Surrogate-model predictions

According to surrogate r2SCAN+rVV10, the YGe<sub>3</sub>(001)/Cd(0001) interface has a work of separation of 1.17 J m-2.
According to surrogate r2SCAN+rVV10, the TiPtGe(110)/polar orthorhombic ZrO<sub>2</sub>(110) interface has a work of separation of 2.18 J m-2.
At the surrogate r2SCAN+rVV10 level, Ag(111) on a PbO(001) (litharge structure) substrate (remark: this method failed a lab check: a work of adhesion's change between two substrates) shows a work of separation of 0.63 J m-2.
At the surrogate r2SCAN+rVV10 level, P-3m1 NiTe2(0001) on Pmmn Cu3Al(100) shows a work of separation of 1.31 J m-2.
According to surrogate r2SCAN+rVV10, I4/mcm Ta2B(001) on P4/mmm FePt(001) has a work of separation of 5.34 J m-2.
According to surrogate r2SCAN+rVV10, the HfMo<sub>2</sub>(100)/cubic La(100) interface has a work of separation of 3.58 J m-2.
According to surrogate r2SCAN+rVV10, P63/mmc WB2(0001) on P6222 TaGe2(0001) has a work of separation of 5.23 J m-2.
According to surrogate r2SCAN+rVV10, Pm-3m Ti3AlN(110) on Pm-3m BaZrO3(110) (remark: this method failed a lab check: work of separation) has a work of separation of 2.41 J m-2.
At the surrogate r2SCAN+rVV10 level, P63/mmc Ho(10-11) on Pm-3n Mo3Ga(111) shows a work of separation of 3.79 J m-2.
According to surrogate r2SCAN+rVV10, the ZrB<sub>2</sub>(0001)/TbZn(111) interface has a work of separation of 3.68 J m-2.
According to surrogate r2SCAN+rVV10, the β-Co(100)/Cu<sub>6</sub>Sn<sub>5</sub>(100) interface has a work of separation of 2.85 J m-2.
According to surrogate r2SCAN+rVV10, P4/mbm V3B2(110) on Fm-3m K2O(111) (remark: this method failed a lab check: work of separation) has a work of separation of 1.89 J m-2.